Estimates, from a fitted model

ML-estimated energy gap [eV]
VSb$_{9}$Se$_{25}$ | 1.09
Ba0.35Eu0.001Br1.649I | 2.04
ScOCl | 5.73
Y$_{4}$Se$_{3}$O$_{4}$ | 1.86
SrTl4SnHgO10 | 2.07
K0.8Rb0.2Be2P3O10 | 7.73
Cd0.95Be0.05SnAs2 | 0.31
La$_{2}$MnNi$_{0.8}$C$_{0.2}$O$_{6}$ | 1.57